Values estimated by a neural network for real and hypothetical materials (not simulated directly):

Q: What does ML-r²SCAN give for HfCrGe3 (Cmcm)?
A: The plasma energy ħω_p is 2.35 eV.

Q: What does an ML model of a dielectric-dependent hybrid+SOC give for the interface of SrZrxSn1−xO3 (x = 0.25) with LaScO3 on a (001) Ba0.5Ca0.5Hf0.75Ge0.25O3 substrate (remark: this method failed a lab check)?
A: The VBO (SrZr0.25Sn0.75O3 relative to LaScO3) is -0.67 eV.

Q: What does ML-r2SCAN+rVV10 with HSE06 band edges give for R-3m NaErS2(10-14) on I41/amd ZrSiO4(110) (remark: 4f levels left out)?
A: The VBO (NaErS2 relative to ZrSiO4) is 3.21 eV.

Q: What does ML-r2SCAN+rVV10 with HSE06 band edges give for rhombohedral RbTmO2(0001) on top of monoclinic Ba3P14(010) (remark: 4f levels left out)?
A: The VBO (RbTmO2 relative to Ba3P14) is 1.31 eV.

Q: What does ML-r2SCAN+rVV10 give for the NiAl(110)/MnP-structured NiGe(011) interface (remark: this method failed a lab check)?
A: The interface separation energy is 2.36 J/m2.

Task: estimate the ML-r²SCAN result for a dilute Y solute in Rh (Fm-3m).
Answer: heat of solution with respect to the pure elemental solute -1.12 eV

Task: estimate the ML-HSE06 result for Ba2NiP3 (P21/c).
Answer: predicted electronic band gap 0.00 eV

Q: What does ML-r²SCAN give for PbSiTeO6 (P312)?
A: The modulus of elasticity in shear is 61 GPa.

Task: estimate the ML-r²SCAN result for Bi3O4F (P2/c).
Answer: predicted electronic band gap 2.90 eV

Q: What does ML-r2SCAN+rVV10 with HSE06 band edges give for the hexagonal Tc(10-10)/cubic RuGe(100) contact (remark: this method failed a lab check)?
A: The n-type SBH is 0.36 eV.

Task: estimate the ML-r2SCAN+rVV10 result for Ta2CuF12 (2L) (remark: this method failed a lab check).
Answer: separation energy per unit area 0.287 J/m2

Task: estimate the ML-r²SCAN result for BaTbScO4 (Pnma).
Answer: electron band mass 0.84 mₑ